Approximate values: calculated results with some random noise added.

Within approximate r2SCAN (VASP, relaxed), the change in electron Schottky barrier height for the selenium dopant occupying silicon site 6 (surrounded by 2 Ti, 2 Ge and 1 Si) in the film of an a-Ti0.50(Si,Ge)0.50-on-Si0.5Ge0.5 contact (wide sample 6) comes to -0.2 eV.
If approximate HSE06 (VASP, unrelaxed, k points: 2) is used for a substitutional As dopant on the Si site with 7 Ti and 2 Si neighbours (site 3) in an amorphous Ti0.50(Si,Ge)0.50 contact layer on Si0.5Ge0.5 (sample 2), the resulting change in electron Schottky barrier height is about -0.02 eV.
We consider the gallium dopant replacing silicon at film site 1, next to 4 Ti and 3 Si atoms, in sample 3 of an amorphous Ti0.50Si0.50 contact to silicon, for which the approximate r2SCAN (Ansatz, on VASP's structure) change in electron Schottky barrier height is about 0.02 eV.
Result for the aluminum dopant replacing silicon at film site 1, next to 4 Ti and 3 Si atoms, in sample 3 of an amorphous Ti0.50Si0.50 contact to silicon, approximate HSE06 + SOC level, change in electron Schottky barrier height: 0.1 eV.
Within the approximate r2SCAN (Ansatz, on VASP's structure, spin orbit: False) approximation, the change in electron Schottky barrier height for the arsenic impurity occupying silicon site 4 in plane 2, surrounded by 4 Si, at an amorphous Pt0.50Si0.50 contact on silicon (sample 2) takes the value -0.4 eV.
System: phosphorus substituted for silicon at site 2 (next to 1 Ti and 4 Si) in atomic layer 1 of wide sample 9 of an amorphous Ti0.50Si0.50 contact on silicon; functional: approximate HSE06 + SOC; change in electron Schottky barrier height: -0.14 eV.
Within approximate r2SCAN (Ansatz, unrelaxed, k points: 2), the change in electron Schottky barrier height for P_Si at the a-Ti0.50(Si,Ge)0.50/Si0.5Ge0.5 contact (sample 4, plane 1, site 1, neighbors: 2 Ti, 1 Ge, 3 Si) comes to -0.16 eV.
The short answer is that the approximate HSE06 + SOC change in electron Schottky barrier height for Si0.5Ge0.5 contacted by amorphous Ti0.50(Si,Ge)0.50 (sample 22) with Sb in place of Ge at site 3 of plane 4 (neighboring atoms: 2 Ge, 2 Si) is -0.6 eV.
We report the approximate r2SCAN (VASP, relaxed, force limit: 0.01) change in electron Schottky barrier height for the boron dopant replacing germanium at film site 5, next to 5 Ti and 3 Ge atoms, in sample 3 of an amorphous Ti0.50Ge0.50 contact to germanium as -0.02 eV.
